SnMo3IrRh3 (Cmcm) by ML-DFT (r2SCAN) → product of bulk resistivity and mean free path (ρ0λ) along the optimal axis 8.9 ×10⁻¹⁶ Ω m²
B2Cu3Au (P-3m1) by ML-DFT (r2SCAN) → product of bulk resistivity and mean free path (ρ0λ) along the optimal axis 12.4 ×10⁻¹⁶ Ω m²